A fitted model's guesses for known or invented materials (not first-principles results):

crystal & space group & system & functional & remark & result \\
\hline
Co2Rh2Ir3 & C2/m & - & ML-r²SCAN & - & shear modulus G 154 GPa \\
TiAl(110)/cubic HfO$_2$(111) interface & - & - & ML-r2SCAN+rVV10 with HSE06 band edges & this method failed a lab check & Schottky barrier Φ$_n$ 1.4 eV \\
amorphous Fe$_{82}$B$_{14}$P$_4$ (at.%) & - & - & ML-r²SCAN & a learned potential made the glass; the modulus is about 15% above a fully relaxed glass's & modulus of elasticity in tension 161 GPa \\
tetragonal Nd$_3$Sr$_5$ & P4/mmm, #123 & - & ML-r²SCAN & - & heat of formation 0.1 eV per atom \\
ZrGa2 on CdSe(10-10) & - & - & ML-r2SCAN with HSE06 band edges & this method failed a lab check & Schottky barrier Φ$_n$ -0.2 eV \\
monoclinic N$_2$NaTa & P2/c, #13 & (10$\bar{1}$) slab & ML-r²SCAN & - & ionisation energy 4.3 eV \\
InBO$_3$(10$\bar{1}$4)/ZrSe$_2$(0001) stack, fit 2 & - & - & ML-r2SCAN+rVV10 with HSE06 band edges & - & E$_v$(InBO$_3$) - E$_v$(ZrSe$_2$) -2.2 eV \\
Rh(110)/Cu$_2$ZnSiS$_4$(110) interface & - & - & ML-r2SCAN+rVV10 with HSE06 band edges & this method failed a lab check & Schottky barrier Φ$_n$ 1.7 eV \\
amorphous Ge$_{31}$Sb$_{11}$Se$_{58}$ (at.%) & - & - & ML-r2SCAN+rVV10 & a learned potential made the glass & modulus of elasticity in tension 21 GPa \\
CsKTe5 & Cm & - & ML-r2SCAN+rVV10 & - & estimated band-gap energy 0.5 eV \\
orthorhombic Co$_2$In$_4$Sc$_{24}$Se$_{21}$Ti & Cmmm, #65 & (021) slab & an ML model of the study of adsorption in HSE06+D4 (starting from r2SCAN's structures) & - & HSE06-D4 adsorption energy of CO -1.9 eV \\
ScNi deposited on O-terminated diamond(110) & - & - & ML-r2SCAN with HSE06 band edges & this method failed a lab check & Schottky barrier Φ$_n$ 3.6 eV \\
NaBiNiTeO6 & P21 & neutral Bi vacancy, Bi-rich & ML-r²SCAN & - & defect formation energy 6.6 eV \\
triclinic Ba$_2$O$_6$PbZr & P$\bar{1}$, #2 & - & ML-r²SCAN & - & electronic contribution to the dielectric constant from r2SCAN 4.9 \\
BaO-ended cubic perovskite-type BaTiO$_3$(001) covered by Pt$_3$Sn(111) & - & - & ML-r2SCAN+rVV10 with HSE06 band edges & - & Schottky barrier Φ$_n$ 1.9 eV \\
face-centered cubic elemental rhodium & - & ruthenium dissolved at low concentration & ML-r²SCAN & - & heat of solution with respect to the pure elemental solute 0.1 eV \\
amorphous Ge$_6$As$_{10}$Te$_{55}$S$_{29}$ (at.%) & - & - & ML-r2SCAN+rVV10 & a learned potential made the glass & formation energy per atom 0.0 eV per atom \\
trigonal GaN$_3$Sc$_2$ & P$\bar{3}$m1, #164 & (10$\bar{1}$2) slab & ML-r²SCAN & - & ionisation energy 4.0 eV \\
tetragonal Fe$_3$Mo$_3$NiO$_{14}$Sc$_2$ & P4$_2$/mbc, #135 & (110) slab, from the bulk band edges & ML-r²SCAN & - & ionisation energy 4.9 eV \\
amorphous SiO$_2$–Al$_2$O$_3$–Ta$_2$O$_5$ (69.3 mol% SiO$_2$, 21.6 mol% Al$_2$O$_3$, 9.2 mol% Ta$_2$O$_5$) & - & - & ML-r2SCAN+rVV10 & a learned potential made the glass & formation energy per atom -3.0 eV per atom \\
amorphous Si$_{0.93}$Ba$_{0.07}$O$_{1.17}$N$_{0.5}$ & - & - & ML-r2SCAN+rVV10 & a learned potential made the glass & mass per unit volume 2.8 g/cm3 \\
wolframite-type MgWO$_4$($\bar{1}$11) covered by NiAl(110) & - & - & ML-r2SCAN+rVV10 with HSE06 band edges & - & Schottky barrier Φ$_n$ 0.7 eV \\
trigonal B$_3$CHf$_2$ScTa & P$\bar{3}$m1, #164 & - & ML-r²SCAN & - & ρ(300 K) 27 μΩ·cm \\
Ta$_3$N$_5$(001)/Ta(110) & - & - & ML-r2SCAN+rVV10 & this method failed a lab check & work of interfacial separation 3.6 J/m^2 \\